## RuPd2Pt (P4mm)
ML-hybrid DFT (HSE06) results
predicted electronic band gap: 0.00 eV

## rhombohedral H1 I1 K2 (R-3m, rhombohedral)
ML-hybrid DFT (HSE06) results
predicted electronic band gap: 4.60 eV

## orthorhombic calcium molybdenum nitride (CaMoN2) (Pmmn, orthorhombic)
ML-HSEsol results
predicted electronic band gap: 0.10 eV

## Fe3I5F (Im-3m)
ML-hybrid DFT (HSE06) results
predicted electronic band gap: 2.32 eV

## P20Pd2Pt3Rh5 (P21/m)
ML-hybrid DFT (HSE06) results
predicted electronic band gap: 0.00 eV

## triclinic Ca5 Cl1 H13 O9 S1 Ti13 (P-1, triclinic)
ML-hybrid DFT (HSE06) results
predicted electronic band gap: 0.24 eV

## orthorhombic strontium tantalum nitride (Sr2TaN3) (Cmcm, orthorhombic)
ML-hybrid DFT (HSE06) results
predicted electronic band gap: 2.30 eV

## tetragonal Ag1 Co1 Ge1 Li1 Se4 (I-4, tetragonal)
ML-hybrid DFT (HSE06) results
predicted electronic band gap: 2.00 eV

## La7ScAl8O24 (Pm-3m)
ML-hybrid DFT (HSE06) results
predicted electronic band gap: 4.99 eV

## LuIn3S6 (R3m)
ML-HSE06+D3 results
predicted electronic band gap: 1.84 eV

## monoclinic potassium cerium actinium telluride (K3Ce2AcTe6) (C2/m, monoclinic)
ML-hybrid DFT (HSE06) results
predicted electronic band gap: 2.79 eV

## monoclinic barium erbium nickel oxide (Ba2ErNiO6) (C2/m, monoclinic)
ML-GW (G0W0@r²SCAN) results
remark: 4f levels left out
predicted electronic band gap: 1.44 eV

## orthorhombic Ba6 Cu1 O24 Sn8 Sr1 (Cmcm, orthorhombic)
ML-hybrid DFT (HSE06) results
predicted electronic band gap: 2.73 eV

## hexagonal rubidium yttrium hydride (Rb3Y2H9) (P63/mmc, hexagonal)
ML-hybrid DFT (HSE06) results
predicted electronic band gap: 3.48 eV

## monoclinic Cs3 La1 O6 Sb2 (P21, monoclinic)
ML-hybrid DFT (HSE06) results
predicted electronic band gap: 4.04 eV

## Rb16Hg7PdPt8 (C2/m)
ML-hybrid DFT (HSE06) results
predicted electronic band gap: 0.19 eV

## Hf25Mo3O48 (R-3)
ML-hybrid DFT (HSE06) results
predicted electronic band gap: 0.87 eV

## orthorhombic sodium cadmium aluminum arsenide (NaCdAlAs2) (Cmc21, orthorhombic)
ML-hybrid DFT (HSE06) results
predicted electronic band gap: 1.38 eV

## triclinic rubidium manganese molybdenum oxide (Rb4MnMo3O12) (P-1, triclinic)
ML-hybrid DFT (HSE06) results
predicted electronic band gap: 4.01 eV

## hexagonal Cs3 F6 N1 O3 Si1 (P63/mmc, hexagonal)
ML-hybrid DFT (HSE06) results
predicted electronic band gap: 5.49 eV

## monoclinic As3 S5 Sb2 Sn5 (C2/m, monoclinic)
ML-hybrid DFT (HSE06) results
predicted electronic band gap: 0.00 eV

## christelite (Cu2Zn3(SO4)2(OH)6·4H2O)
ML-hybrid DFT (HSE06) results
predicted electronic band gap: 4.37 eV

## monoclinic B1 In1 Mg3 Mo2 O9 (P2/m, monoclinic)
ML-hybrid DFT (HSE06) results
predicted electronic band gap: 2.46 eV

## trigonal La6 Rb6 S7 Sn3 Te9 (P3m1, trigonal)
ML-hybrid DFT (HSE06) results
predicted electronic band gap: 0.95 eV